Estimates from a network trained on simulations for real and hypothetical materials (not calculations)

Calculations on Gd4Al4O11 (Pm, No. 6) with ML-r²SCAN and PBEsol yield a highest LO frequency of the IR-active modes of 758 1/cm.
Calculations on Y6AlZn5 (Cmmm) with ML-r2SCAN yield a σ_abs/V for a small spherical nanoparticle in water at λ = 400–700 nm of 14.6 μm²/μm³.